# Surrogate-model predictions for materials that may not exist

cubic Ca (100)/tetragonal HgCdTe2 (001) [zincblende (100)] contact by ML-r2SCAN+rVV10 with HSE06 band edges (remark: this method failed a lab check) => electron barrier -0.47 eV
body-centered cubic Na (110)/rhombohedral CsICl2 (12-32) contact by ML-r2SCAN+rVV10 with HSE06 band edges (remark: this method failed a lab check) => electron barrier 0.84 eV